Learned estimates of DFT results (not simulated directly):

1. Ba1 O6 Te2 in Cmcm: ML-hybrid DFT (HSE06) electronic dielectric constant 4.02
2. Cs6 In1 Sb4 Tl1 in P-1, (101)-oriented surface: ML-DFT (r2SCAN) ionization energy 2.50 eV